Rough figures, taken from calculations and perturbed at random.

The energy change on moving the impurity from the main interface site to a substitutional site in the second atomic layer of Si for Pb in place of Ge or Si at the interface of Si0.5Ge0.5 on Si(110) (1.19×10¹⁴ per cm²) (remark: the alloy is an ordered stand-in), according to approximate r2SCAN, is about 0.01 eV.
Modelling In0.5Ga0.5P on GaAs(001) with F incorporated interstitially at the interface (1.56×10¹⁴ cm⁻²) with approximate r2SCAN, one finds that the interstitial site energy at the interface, referenced to the main interface site is 0.0 eV.
Approximate r2SCAN predicts the E(Si site, 3rd atomic layer of Si) − E(main interface site) for Tl substituting for Ge or Si at the Ge/Si(110) heterointerface (1.59×10¹⁴ cm⁻²) to be about 0.30 eV.
Note on interstitial copper at the interface of Si0.5Ge0.5 grown on (001)-oriented germanium (1.55×10¹⁴ cm⁻²) (remark: another sort of site lies lower; the alloy is an ordered stand-in): interstitial site energy at the interface, referenced to the main interface site with approximate HSE06 is about 0.0 eV.
The approximate HSE06 result for the energy of an interstitial in bulk Ge relative to the main interface site of H in an interfacial interstitial site of the Ge-on-Si(001) heterostructure (1.69×10¹⁴ cm⁻²) is 0.2 eV.
Method: approximate r2SCAN; property: site energy when replacing silicon in the second atomic layer of Si0.5Ge0.5, with the main interface site taken as zero; structure: Si0.5Ge0.5 on (110) Si with B substitution for either Ge or Si at the interface (1.19×10¹⁴ cm⁻²) (remark: the alloy is an ordered stand-in); value: 0.0 eV.
Note that the approximate r2SCAN energy with respect to the main interfacial site when replacing silicon in the first atomic layer of Si0.75Ge0.25 for C in place of Ge or Si at the interface of Si on Si0.75Ge0.25(001) (1.66×10¹⁴ per cm²) (remark: the alloy is an ordered stand-in) is 0.19 eV.
In approximate r2SCAN, the ΔE (interstitial in Si0.75Ge0.25 interior minus main interface site) associated with F as an interstitial at the interface of Si0.75Ge0.25 on Si(110) (1.19×10¹⁴ per cm²) (remark: the alloy is an ordered stand-in) is 0.02 eV.
We report the approximate HSE06 energy with respect to the main interfacial site when replacing aluminum in the first atomic layer of AlAs for Sn in place of Al or Ga at the interface of AlAs on GaAs(001) (1.56×10¹⁴ per cm²) as about -0.01 eV.
The approximate HSE06 data give the site energy when replacing silicon in the second atomic layer of Si0.75Ge0.25, with the main interface site taken as zero for the Si/Si0.75Ge0.25(001) heterostructure with Ga replacing an interfacial Ge or Si atom (1.66×10¹⁴ cm⁻²) (remark: the alloy is an ordered stand-in) as 0.05 eV.
The site energy when replacing nitrogen in the interior of In0.25Ga0.75N, with the main interface site taken as zero for In0.25Ga0.75N on (0001) GaN with P substitution for N at the interface (2.85×10¹⁴ cm⁻²), according to approximate HSE06, is about 0.12 eV.
Next is S substituting for Ge or Si at the Ge/Si(001) heterointerface (1.69×10¹⁴ cm⁻²), where approximate r2SCAN puts the energy at the substitutional site in the sixth Si atomic layer relative to the main interface site at about 0.0 eV.
For substitutional Sb on the Ge site at the GaAs/Ge(110) interface (1.46×10¹⁴ cm⁻²), approximate HSE06 gives the energy on the substitutional site in the first atomic layer of Ge relative to the main interface site as -0.10 eV.
Approximate HSE06 energy with respect to the main interfacial site when replacing nitrogen in the first atomic layer of In0.25Ga0.75N for In0.25Ga0.75N on (0001) GaN with S substitution for N at the interface (2.85×10¹⁴ cm⁻²): 0.02 eV.
Entry for Mg substituting for Ge or Si at the Ge/Si(001) heterointerface (1.69×10¹⁴ cm⁻²): approximate r2SCAN energy at the substitutional site in the sixth Si atomic layer relative to the main interface site = about 1.0 eV.
Turning to Si0.5Ge0.5 on (110) Si with Zn substitution for either Ge or Si at the interface (1.19×10¹⁴ cm⁻²) (remark: the alloy is an ordered stand-in), the approximate r2SCAN energy with respect to the main interfacial site when replacing germanium in the first atomic layer of Si0.5Ge0.5 amounts to about 0.12 eV.
